Pd4AuZn3 [#123] was studied in ML-r²SCAN, where its plasma frequency equals 6.03 eV.

V2OSi [#11] was studied in ML-r²SCAN, where its plasma frequency equals 1.95 eV.

La6IrAu2 [P21/c] was studied in ML-r²SCAN, where its plasma frequency equals 1.79 eV.

Within ML-r²SCAN, Nd3Zn4In2Rh6 [Amm2] is found to have a plasma frequency of 3.09 eV.